Formula	Theory	Remark	Unrelaxed work of separation [J m-2]
Zn3Ti–amorphous ZrO2 interface	ML-r²SCAN	a learned potential made the glass	2.0
Ru3Au–amorphous ZrO2 interface	ML-r²SCAN	a learned potential made the glass	1.2
Zn3Ru–amorphous SiO2 interface	ML-r²SCAN	a learned potential made the glass	0.3
RuSr–amorphous HfSiO4 interface	ML-r²SCAN	a learned potential made the glass	2.1
Fe3Sn–amorphous HfO2 interface, with 4.5 interfacial O atoms per nm²	ML-r²SCAN	a learned potential made the glass	2.0
crystalline Nb3Ta–amorphous SiO2 interface	ML-r²SCAN	a learned potential made the glass	2.4
crystalline Hg on amorphous Al2O3	ML-r²SCAN	a learned potential made the glass	0.3
crystalline W3IrC4 on amorphous Al2O3	ML-r²SCAN	a learned potential made the glass	1.2